Machine-learning estimates, not calculations

formula & theory & remark & work of separation W$_{sep}$ [J m⁻²] \\
\hline
fcc Au(110)/cubic AgSbF$_{6}$(110) stack & surrogate r2SCAN+rVV10 & this method failed a lab check: work of separation & 0.72 \\
I4/mcm Ba3SiO5(112) on Cmc21 K2Se3(100) & surrogate r2SCAN+rVV10 & - & 0.37 \\
fcc Ni(111)/cubic CdSe(111)A stack & surrogate r2SCAN+rVV10 & this method failed a lab check: work of separation & 1.71 \\
R-3m Ti8C5(0001) on I41md TaP(101) & surrogate r2SCAN+rVV10 & - & 4.59 \\
trigonal Ti$_{2}$O(0001)/antiperovskite K$_{3}$AuO(110) stack & surrogate r2SCAN+rVV10 & this method failed a lab check: work of separation & 0.9 \\
MAX-phase Zr$_{2}$InN(0001)/cubic PtAl(110) stack & surrogate r2SCAN+rVV10 & - & 3.99 \\
I4/mmm Sr2ZnN2(001) on I-42d ZnGeP2(100) & surrogate r2SCAN+rVV10 & - & 1.41 \\
ilmenite-type CaSnO$_{3}$(0001)/tetragonal SnF$_{4}$(001) stack & surrogate r2SCAN+rVV10 & - & 0.37 \\